Calculated results with some random noise added

Crystal  Symmetry  System  Method  Result
zinc-blende gallium(III) antimonide  F-43m, no. 216  interstitial Li diffusion, q=+1  approximate DFT-r2SCAN  migration barrier in all three dimensions 0.29 eV
hexagonal boron nitride  P63/mmc, no. 194  interstitial He diffusion, q=0  approximate DFT-r2SCAN  migration barrier within the (0 0 1) plane 0.33 eV
bulk 2H-molybdenum(IV) sulfide  P63/mmc, no. 194  interstitial B diffusion, q=-1  approximate DFT-HSE06  migration barrier within the (0 0 1) plane 1.57 eV
β-trisilicon tetranitride  P63/m, no. 176  interstitial As diffusion, q=-1  approximate DFT-HSE06  migration energy along [0 0 1] 0.74 eV